Crystal, Symmetry, Theory, Density of states at the Fermi level [per eV per atom]
Tb₃Ta₃Ge₂C₆, P6̄2m, ML-r²SCAN, 0.263